Learned estimates of DFT results (not first-principles results)

ML-DFT-r2SCAN predicts that La<sub>5</sub>CaS<sub>4</sub> [C2/m] has an elastic constant C<sub>12</sub> of 38 GPa.
ML-DFT-r2SCAN predicts that HfBe<sub>12</sub>V<sub>3</sub>SiB<sub>10</sub> [P4/mmm] has a reflectivity (550 nm) of 46.9 %.
ML-DFT-r2SCAN predicts that Sc<sub>3</sub>CrGe<sub>2</sub>Te<sub>2</sub>O [I-4m2] has a width of the photon-energy range with hyperbolic dispersion of 0.104 eV.
ML-r2SCAN+rVV10 gives Pt(111) on Pd2Si(0001) (Fe2P structure) (remark: this method failed a lab check) an equilibrium wetting angle θ<sub>eq</sub> of 41 degrees.